Estimated by a model fitted to DFT

Calculations on the C–W complex (CAl–WAl) in α-Al₂O₃ in R3̄c, No. 167 with ML-estimated HSE yield a binding energy E_b (> 0 is attractive) for E_F at the CBM of 1.64 eV.
Calculations on the La–S complex (LaSn–SO) in rutile SnO₂ with surrogate HSE yield a binding energy E_b (> 0 is attractive) for La_Sn (q = -1) + S_O (q = +4) -> (La_Sn-S_O) (q = +3) of 2.54 eV.
With surrogate HSE, we obtain for the Si–N complex (Si_Ge–Nᵢ) in alpha-Ge a binding energy E_b (> 0 is attractive) for Si_Ge (q = 0) + Nᵢ (q = -1) -> (Si_Ge-Nᵢ) (q = -1) of 0.54 eV.
Calculations on the Cl–F complex (Clᵢ–Fᵢ) in c-Si with ML-HSE (remark: shallow levels aren't counted) yield a trap level E_t − E_v (+2/0) of 0.22 eV.
With ML-HSE, we obtain for Mg on Ge's site next to W on Ge's site in alpha-quartz GeO2 in P3121 (remark: shallow levels aren't counted) a trap level E_t − E_v (-1/-2) of 4.96 eV.
With ML-predicted HSE, we obtain for the Si–F complex (Si_S–Fᵢ) in 2H-MoS₂ a binding energy E_b (> 0 is attractive) for Si_S (q = -1) + Fᵢ (q = -1) -> (Si_S-Fᵢ) (q = -2) of -0.08 eV.
With surrogate HSE, we obtain for a vacancy of N next to interstitial Fe in BN in F-43m a binding energy E_b (> 0 is attractive) for V_N (q = +1) + Feᵢ (q = 0) -> (V_N-Feᵢ) (q = +1) of 3.15 eV.
Calculations on the S–O complex (S_O–Oᵢ) in monoclinic Ga₂O₃ with ML-HSE (remark: shallow levels aren't counted) yield a trap level E_t − E_v (0/-2) of 3.34 eV.
Calculations on the Zr–Fe complex (Zr_Hf–Feᵢ) in m-HfO₂ with estimated HSE yield a binding energy E_b (> 0 is attractive) for Zr_Hf (q = 0) + Feᵢ (q = 0) -> (Zr_Hf-Feᵢ) (q = 0) of 0.08 eV.
With ML-HSE, we obtain for the Y–N complex (Y_Ga–Nᵢ) in wurtzite GaN in P6₃mc, No. 186 (remark: shallow levels aren't counted) a trap level E_t − E_v (+3/+2) of 0.09 eV.
Calculations on the As–Ni complex (As_O–Niᵢ) in rutile TiO₂ with ML-estimated HSE (remark: shallow levels aren't counted) yield a trap level E_t − E_v (+2/+1) of 1.88 eV.
Calculations on the Y–Zr complex (YW–ZrW) in 2H-WS₂ in P6₃/mmc, No. 194 with estimated HSE yield a binding energy E_b (> 0 is attractive) for E_F at midgap of -0.37 eV.
Calculations on the Na–Y complex (NaSi–YZr) in ZrSiO₄ in I4₁/amd, No. 141 with ML-estimated HSE (remark: shallow levels aren't counted) yield a trap depth E_c − E_t (-3/-4) of 3.51 eV.
Calculations on the F–Li complex (F_O–Liᵢ) in alpha-quartz SiO₂ in P3₂21, No. 154 with estimated HSE yield a binding energy E_b (> 0 is attractive) for F_O (q = +1) + Liᵢ (q = +1) -> (F_O-Liᵢ) (q = +2) of -1.11 eV.
With ML-predicted HSE, we obtain for the Nb–Te complex (NbSi–TeN) in beta-Si₃N₄ in P6₃/m, No. 176 (remark: shallow levels aren't counted) a trap level E_t − E_v (-2/-3) of 5.72 eV.
Calculations on the Ag–Mn complex (Ag_La–Mnᵢ) in hexagonal La₂O₃ in P3̄m1, No. 164 with surrogate HSE (remark: shallow levels aren't counted) yield a trap level E_t − E_v (+3/+2) of 1.13 eV.